# Neural-network predictions for known or invented materials (not simulated directly)

At the ML-HSE06 level, the (101̄0) surface plane of calcium copper arsenide CaCuAs (space group P6₃/mmc, #194) (from the bulk band edges) shows an ionization potential of 2.9 eV.

According to ML-r²SCAN+rVV10, the (010) surface plane of Tb₂Te₃ (terbium sesquitelluride) (space group Fddd, #70) (from the bulk band edges) (remark: 4f levels left out) has an ionization potential of 5.2 eV.

At the ML-HSE06 level, the (010) surface plane of titanium tin oxide TiSnO₄ (space group Pca2₁, #29) (from the bulk band edges) shows an ionization potential of 8.8 eV.

At the ML-r²SCAN+rVV10 level, the (001) surface plane of thallium iridium bromide Tl₃Ir₂Br₁₁ (space group P2₁/c, #14) (from the bulk band edges) shows an ionization potential of 6.3 eV.

At the ML-r²SCAN level, the (101̄1) surface plane of lithium strontium titanium nitride Li₃SrTiN₃ (space group R3̄, #148) (from the bulk band edges) shows an ionization potential of 2.8 eV.

According to ML-r²SCAN, the (001) surface plane of Mg4 N1 P1 Se1 (space group Cmcm, #63) (from the bulk band edges) has an ionization potential of 4.4 eV.

According to ML-r²SCAN+rVV10, the (0001) surface plane of Ga4 Ge1 Se7 (space group P3c1, #158) (from the bulk band edges) has an ionization potential of 5.4 eV.

At the ML-r²SCAN level, the (110) surface of Ca3VN3 (space group Cmcm) (from the bulk band edges) shows an ionization potential of 2.3 eV.

At the ML-r²SCAN+rVV10 level, the (010) surface plane of rubidium erbium chloride RbErCl₄ (space group P2/c, #13) (from the bulk band edges) (remark: 4f levels left out) shows an ionization potential of 7.3 eV.

At the ML-r²SCAN level, the (101̄) surface plane of barium copper thorium selenide Ba₂Cu₂ThSe₅ (space group C2/m, #12) (from the bulk band edges) shows an ionization potential of 4.8 eV.

At the ML-HSE06 level, the (010) surface plane of barium calcium tin oxide BaCa₂Sn₃O₉ (space group P1̄, #2) (from the bulk band edges) shows an ionization potential of 6.5 eV.

According to ML-r²SCAN+U, the (210) surface plane of CsZnPO₄ (cesium zinc orthophosphate) (space group Pnma, #62) (from the bulk band edges) has an ionization potential of 6.9 eV.

At the ML-HSE06 level, the (101̄4) surface plane of Ac3 As1 Se3 (space group R3c, #161) (from the bulk band edges) shows an ionization potential of 4.5 eV.

According to ML-r²SCAN, the (010) surface plane of Cu1 F6 Ge1 (space group P1̄, #2) (from the bulk band edges) has an ionization potential of 8.7 eV.

At the ML-r²SCAN level, the (110) surface of Pb2CaUO6 (space group Fm-3m) (from the bulk band edges) shows an ionization potential of 5.5 eV.

At the ML-HSE06 level, the (102) surface of YSb2O4I (space group P4/mmm) (from the bulk band edges) shows an ionization potential of 5.6 eV.

At the ML-r²SCAN+rVV10 level, the (001) surface of SrSnTe2 (space group P4/mmm) (from the bulk band edges) shows an ionization potential of 4.0 eV.

According to ML-r²SCAN, the (100) surface plane of AlP (aluminum monophosphide) (space group F4̄3m, #216) (from the bulk band edges) has an ionization potential of 5.8 eV.

According to ML-HSE06, the (001) surface plane of S7 Sc2 Si2 (space group P2₁/c, #14) (from the bulk band edges) has an ionization potential of 7.3 eV.

At the ML-r²SCAN level, the (111) surface plane of C₁₇H₁₅N₅O₂ (space group P1, #1) (from the bulk band edges) shows an ionization potential of 5.5 eV.

At the ML-r²SCAN level, the (110) surface plane of Li₂Si₃O₇ (lithium trisilicate) (space group Pbcm, #57) (from the bulk band edges) shows an ionization potential of 8.0 eV.

According to ML-r²SCAN, the (011̄2) surface plane of indium aluminum oxide InAlO₃ (space group R3̄c, #167) (from the bulk band edges) has an ionization potential of 6.5 eV.

At the ML-HSE06 level, the (010) surface plane of zinc beryllium telluride ZnBeTe₂ (space group Cm, #8) (from the bulk band edges) shows an ionization potential of 5.5 eV.

At the ML-HSE06 level, the (001) surface plane of magnesium mercury zinc selenide MgHg₂ZnSe₄ (space group I4̄2m, #121) (from the bulk band edges) shows an ionization potential of 6.0 eV.